Estimates for ideal, clean interfaces

Pm-3m TiRe(110) on Pmn21 Te2SO7(010); ML-predicted r²SCAN+rVV10 (remark: this method failed a lab check: work of separation); work of separation (WoS) 0.92 J/m^2